# Values estimated by a neural network

Q: What does ML-r²SCAN give for the HfZr₁₆Si₇ (301) surface in I422?
A: The surface energy is 2.1 J/m².

Q: What does ML-r²SCAN give for the Cs₂KOsO₆ (210) surface in Pmn2₁?
A: The surface energy is 0.2 J/m².

Q: What does ML-r²SCAN give for the V₇Mn₆Mg₂ (010) surface in P2/m?
A: The surface energy is 1.9 J/m².

Task: estimate the ML-r2SCAN+rVV10 result for the (22-1) surface of Ag2PbMoTe3S in Cm.
Answer: surface energy 0.4 J/m²

Q: What does ML-r2SCAN+rVV10 give for the Y₅Bi₄Sb (110) surface in Immm?
A: The surface energy is 0.8 J/m².

Q: What does ML-r²SCAN give for the Ti₂Ta₅ (201̄) surface in C2/m?
A: The surface energy is 2.4 J/m².

Task: estimate the ML-r²SCAN result for the CaNiRuO₆ (101̄) surface in C2.
Answer: surface energy 0.7 J/m²

Task: estimate the ML-r²SCAN result for the Fe₄Pd₁₅Ag (112) surface in P4/mmm.
Answer: surface energy 1.7 J/m²

Q: What does ML-r2SCAN+rVV10 give for the NdHf₃S₆ (001) surface in C2/m?
A: The surface energy is 0.8 J/m².

Task: estimate the ML-r2SCAN+rVV10 result for the (01-15) surface of Sb2TeSe2 in R3m.
Answer: surface energy 0.4 J/m²

Q: What does ML-r2SCAN+rVV10 give for the CaIrIn₅ (001) surface in P4/mmm?
A: The surface energy is 0.9 J/m².

Task: estimate the ML-r²SCAN result for the (112) surface of Cu5Al9TiS20 in C2/m.
Answer: surface energy 0.6 J/m²

Q: What does ML-r2SCAN+rVV10 give for the Ge₃TeS₂ (101̄3) surface in P3m1?
A: The surface energy is 0.4 J/m².

Task: estimate the ML-r2SCAN+rVV10 result for the (100) surface of Ag2CdSiS4 in I-4.
Answer: surface energy 0.7 J/m²

Task: estimate the ML-r²SCAN result for the Mg₃CaSc₈Sn₄N₁₆ (001) surface in I4̄m2.
Answer: surface energy 1.2 J/m²

Q: What does ML-r2SCAN+rVV10 give for the HgCdSbBr (001) surface in Pmma?
A: The surface energy is 0.2 J/m².

Q: What does ML-r2SCAN+rVV10 give for the Nb₄Fe₇Si (0001) surface in P3̄m1?
A: The surface energy is 2.9 J/m².

Q: What does ML-r2SCAN+rVV10 give for the Rb₂AgAsTe₄ (010) surface in Fdd2?
A: The surface energy is 0.2 J/m².

Task: estimate the ML-r²SCAN result for the ScHfC₂ (101̄1) surface in P6₃/mmc.
Answer: surface energy 2.1 J/m²

Task: estimate the ML-PBEsol result for the LaPtPd₆ (201) surface in P4/mmm.
Answer: surface energy 1.5 J/m²

Q: What does ML-r²SCAN give for the Ta₃In₂ (110) surface in P4/mbm?
A: The surface energy is 1.7 J/m².

Q: What does ML-r²SCAN give for the ScIr₃Ni₂ (0001) surface in P6̄2m?
A: The surface energy is 2.3 J/m².

Task: estimate the ML-r²SCAN result for the (211) surface of CuReO4 in Fd-3m.
Answer: surface energy 0.3 J/m²

Q: What does ML-r²SCAN give for the (001) surface of LaTm2Mn2 in I4/mmm?
A: The surface energy is 0.9 J/m².

Task: estimate the ML-r²SCAN result for a (112̄3)-oriented surface of MnB₂ (manganese diboride) in P6/mmm.
Answer: surface energy 2.1 J/m²

Task: estimate the ML-r²SCAN result for the Mg₈Cd₈Te₃O₁₂S (101̄) surface in C2.
Answer: surface energy 0.7 J/m²

Task: estimate the ML-r2SCAN+rVV10 result for the (001) surface of KBaRh3CoAg4 in P-1.
Answer: surface energy 0.5 J/m²

Q: What does ML-r²SCAN give for the PdZr₆N₄ (110) surface in Cmcm?
A: The surface energy is 2.0 J/m².

Q: What does ML-r²SCAN give for the GePd₉Hg₂ (116) surface in I4/mmm?
A: The surface energy is 1.2 J/m².

Task: estimate the ML-r²SCAN result for the (110) surface of W2Be3Sn in Cmcm.
Answer: surface energy 1.6 J/m²

Q: What does ML-r²SCAN give for the Ba₂Ca₄Cd₉Sb₃O₂₄ (112) surface in P4̄m2?
A: The surface energy is 1.0 J/m².

Q: What does ML-r²SCAN give for the Na₄Ni₂Te₂O (110) surface in C2/m?
A: The surface energy is 0.4 J/m².